zinc metatitanate (ZnTiO3) (R3c), substitutional Al impurity at the Zn site by ML-HSE06 (remark: further charges may be stable) => transition level ε(0/1+) measured from the VBM 3.80 eV
Zr3SiO8 (I-42m), substitutional As impurity at the Si site by ML-r2SCAN with HSE06 band edges (remark: further charges may be stable) => transition level ε(0/1+) measured from the VBM 4.24 eV
SrNi2S3 (P41212), interstitial Ni by ML-r2SCAN+rVV10 with HSE06 band edges (remark: further charges may be stable) => transition level ε(0/1+) measured from the VBM 1.10 eV
LaMg3Bi3 (R-3), In on La's site by ML-r2SCAN+rVV10 with HSE06 band edges (remark: further charges may be stable) => transition level ε(0/1+) measured from the VBM 0.01 eV
Li6Sn4S5 (C2/m), F on S's site by ML-r2SCAN with HSE06 band edges (remark: further charges may be stable) => transition level ε(0/1+) measured from the VBM 0.61 eV
sodium tetrahydroborate (NaBH4) (P42/nmc), substitutional Si impurity at the B site by ML-r2SCAN with HSE06 band edges (remark: further charges may be stable) => transition level ε(0/1+) measured from the VBM 5.22 eV
MgZn3Cl4 (P-43m), substitutional Al impurity at the Zn site by ML-r2SCAN+rVV10 with HSE06 band edges (remark: further charges may be stable) => transition level ε(0/1+) measured from the VBM 1.99 eV
Ba3In2O6 (I4/mmm), substitutional La impurity at the Ba site by ML-DD-RSH-CAM (remark: further charges may be stable) => transition level ε(0/1+) measured from the VBM 3.15 eV